Estimates for ideal, clean interfaces

Calculations on full-Heusler Co2MnSn(111) with a cubic Mo3Ge(100) overlayer with ML-predicted r2SCAN+rVV10 yield an interfacial work of separation of 4.75 J/m2.
With ML-predicted r2SCAN+rVV10, we obtain for cubic Nb3Sn(110) with a face-centered cubic Pt(110) overlayer an interfacial work of separation of 6.23 J/m2.
With ML-predicted r2SCAN+rVV10, we obtain for cubic LaPb3(111) with a fcc Cu(110) overlayer an interfacial work of separation of 2.04 J/m2.
With ML-predicted r2SCAN+rVV10, we obtain for monoclinic TiO(20-1) with a trigonal Ag2F(01-11) overlayer an interfacial work of separation of 2.55 J/m2.
Calculations on orthorhombic Zr3AlN(001) with a 3C-Ag(100) overlayer with ML-predicted r2SCAN+rVV10 yield an interfacial work of separation of 2.56 J/m2.
With ML-predicted r2SCAN+rVV10, we obtain for monoclinic CuAl(001) with a cubic Co2MnSi(111) overlayer an interfacial work of separation of 4.05 J/m2.
With ML-predicted r2SCAN+rVV10, we obtain for orthorhombic Ba3P4(100) with a hexagonal Hf(10-10) overlayer (remark: this method failed a lab check: work of separation) an interfacial work of separation of 2.2 J/m2.
With ML-predicted r2SCAN+rVV10, we obtain for cubic CdSe(110) with a cubic BaSnO3(110) overlayer an interfacial work of separation of 1.18 J/m2.